HfTcSi (P-62m, No. 189), Hf and Tc on each other's sites, charge: 0 by ML-DFT (r2SCAN) → antisite pair formation energy (nearby sites) 2.9 eV
Fe3NiPt28 (Fm-3m, No. 225), Ni and Pt on each other's sites, charge: 0 by ML-DFT (r2SCAN) → antisite pair formation energy (nearby sites) 0.0 eV
BaCu4In (F-43m, No. 216), Cu and In on each other's sites, charge: 0 by ML-DFT (r2SCAN) → antisite pair formation energy (nearby sites) 0.5 eV
RaLa5N5 (C2/m, No. 12), Ra and La on each other's sites, charge: 0 by ML-DFT (r2SCAN) → antisite pair formation energy (nearby sites) 0.6 eV
Tl4Ca3O9 (C2/m, No. 12), Tl and Ca on each other's sites, charge: 0 by ML-DFT (r2SCAN) → antisite pair formation energy (nearby sites) 0.6 eV
Ag2Al3TeS6 (Pm, No. 6), Ag and Te on each other's sites, charge: 0 by ML-DFT (r2SCAN) → antisite pair formation energy (nearby sites) 0.4 eV
Ca3Pa2Se8 (C2/m, No. 12), Pa and Ca on each other's sites, charge: 0 by ML-r2SCAN+rVV10 → antisite pair formation energy (nearby sites) 0.5 eV
CaRuN3 (P2/m, No. 10), Ca and Ru on each other's sites, charge: 0 by ML-DFT (r2SCAN) → antisite pair formation energy (nearby sites) 3.3 eV
ordered Rb1.5Na0.5SbO2 (I4/mmm, No. 139), Sb and Na on each other's sites, charge: 0 by ML-DFT (r2SCAN) → antisite pair formation energy (nearby sites) 2.4 eV
Sc2Hf2O7 (P21), Sc and Hf on each other's sites, charge: 0 by ML-DFT (r2SCAN) → antisite pair formation energy (nearby sites) 0.5 eV
In6MoO12 (R-3), In and Mo on each other's sites, charge: 0 by ML-DFT (r2SCAN) → antisite pair formation energy (nearby sites) 1.1 eV
CaGeS3 (C2/m), Ge and Ca on each other's sites, charge: 0 by ML-r2SCAN+rVV10 → antisite pair formation energy (nearby sites) 2.1 eV